Crystal & Symmetry & Case & Functional & Remark & Result \\
\hline
Mg3Sn2Ge(20-21) & P-62m, #189 & - & ML-DFT-r2SCAN & - & vacuum work function 3.9 eV \\
Rb2Au2Se5S2 & P63mc & - & ML-r2SCAN and r2SCAN+rVV10 & - & optical dielectric constant 6.0 \\
ZrMn2Pd8 & C2/m, #12 & - & ML-DFT-r2SCAN & - & plasma energy ħω_p 2.7 eV \\
Sr3(PS4)2 & R-3m, #166 & - & ML-r2SCAN+rVV10 & - & conduction-band effective mass 0.5 m_0 \\
KYRhPbF9 & P2_1/m, #11 & - & ML-DFT-r2SCAN & - & conduction-band effective mass 5 m_0 \\
R-3m NaTmS2(10-14) on P63/mmc MoS2(0001), fit 2 & - & - & ML-r2SCAN+rVV10 & this method failed a lab check & W_sep 0.3 J/m2 \\
stack of two ZrTaS4 monolayers & - & - & ML-r2SCAN+rVV10 & this method failed a lab check & work of separation W_sep 0.32 J/m2 \\
CeO2 (111) with an YN (100) overlayer & - & - & ML-r2SCAN+rVV10 with HSE06 band edges & - & VBO (YN − CeO2) 2.3 eV \\
Ag7HgHfTa7O24 & R3, #146 & - & ML-r2SCANh & - & predicted energy band gap 3.0 eV \\
BaCdCl4 & I4_1/a, #88 & - & ML-r2SCAN+rVV10 & - & effective mass of a hole (m*h) 5 m_0 \\
a-WO3-HfO2 (molar ratio 53:47) & - & - & ML-r2SCAN+rVV10 & a learned potential made the glass & formation energy per atom -2.8 eV atom⁻¹ \\
ZnSnP2 & I-42d & - & ML-DFT-r2SCAN & - & low-frequency dielectric constant 13 \\
Y4GeO8 & Pnma & N on O's site, in the growth that favours it most & ML-r2SCAN with HSE06 band edges & further charges may be stable & energy of defect formation with the Fermi level at the gap centre 2.3 eV \\
LiPSi2O6 & C2/c, #15 & lithium vacancy diffusion, ion charge: 1, path: the easiest & ML-r2SCAN+U on a learned potential's paths & - & Em 1.3 eV \\
Pt3Pb/Si (100) contact, with segregated Pt & - & - & ML-DFT-r2SCAN & - & energy per unit interface area -1.9 J/m2 \\
TeSO4 & Cc, #9 & phosphorus dopant on a sulfur site (PS) & an ML model of the study of a defect (r2SCAN, against HSE06's band edges, with one trapped carrier's self-interaction removed) & further charges may be stable & ΔEf of the defect at midgap under optimal growth conditions for its formation 1.9 eV \\
a-Se39La32Sb29 & - & - & ML-r2SCAN+rVV10 & a learned potential made the glass & density 5.9 g cm⁻³ \\
amorphous Ta35Ni56S9 & - & - & ML-r2SCAN with HSE06's shift & a learned potential made the glass; this method failed a lab check & predicted optical band gap Eg from the Tauc plot 3.1 eV \\
ML Bi2Te3 in contact with Pd (100) & - & - & ML-r2SCAN+rVV10 & - & Wad (unrelaxed) 2.4 J/m2 \\
CsBaVSe4 & Pnma, #62 & - & ML-r2SCAN and r2SCAN+rVV10 & - & low-frequency dielectric constant 11 \\
a-As44Ag42Sb14 & - & - & ML-r2SCAN+rVV10 & a learned potential made the glass & formation energy per atom 0.2 eV atom⁻¹ \\
Pr2Li2SeS3 & Cm & - & ML-DFT-r2SCAN & - & conduction-band effective mass 0.6 m_0 \\
La5PS4 & I4/m, #87 & - & ML-DFT-r2SCAN & - & elastic shear modulus 44 GPa \\
ML Sb2Te3 in contact with TaN (100) & - & - & ML-r2SCAN+rVV10 & - & Wad (unrelaxed) 1.9 J/m2 \\
a-SiO2 with an IrSi metal gate & - & - & ML-DFT-r2SCAN & a learned potential made the glass; this method failed a lab check & effective metal work function 4.4 eV \\
RbAgSnSe3(201) & P42_12, #90 & - & ML-DFT-r2SCAN & - & specific surface energy 0.3 J/m2 \\
Ti2Cu3Al(11-22) & P6_3/mmc, #194 & - & ML-DFT-r2SCAN & - & specific surface energy 2.0 J/m2 \\
NaRb3SiO4 & P-1, #2 & silicon vacancy (VSi) & ML-r2SCAN with HSE06 band edges & further charges may be stable & (+/0) CTL above the VBM 1.5 eV \\
SrTi12Re9Ag11(116) & I4_1/amd, #141 & - & ML-DFT-r2SCAN & - & vacuum work function 3.9 eV \\
SrZn2(110) & Imma, #74 & - & ML-DFT-r2SCAN & - & specific surface energy 0.7 J/m2 \\
Ho2TeS2(010) & Fddd, #70 & - & ML-r2SCAN+rVV10 & 4f levels left out & E_vac − E_VBM 5.4 eV \\
ML SnSe2 in contact with RuAl (110) & - & - & ML-r2SCAN+rVV10 with HSE06 band edges & this method failed a lab check & electron injection barrier 0.3 eV \\